Estimated by a model fitted to DFT

Q: What does ML-estimated r2SCAN+rVV10 give for R-3m Sr2NBr(0001) on Pnma SrCaGe(001)?
A: The work of separation is 0.43 J/m².

Q: What does ML-estimated r2SCAN+rVV10 give for a Ti2InN(0001)/MgAg(111) stack?
A: The work of separation is 3 J/m².

Q: What does ML-estimated r2SCAN+rVV10 give for a CoSn(20-21)/LiPb(10-11) stack?
A: The work of separation is 1.41 J/m².

Q: What does ML-estimated r2SCAN+rVV10 give for Fm-3m Au(100) on P63/mmc MoSe2(0001) (remark: this method failed a lab check: work of separation)?
A: The work of separation is 0.86 J/m².